A fitted model's guesses for materials that may not exist (not calculations):

We ran ML-GGA-PBEsol on ZrHfRa<sub>4</sub>Se<sub>4</sub>O<sub>4</sub> (space group No. 139) and found that its shear modulus is 38.5 GPa.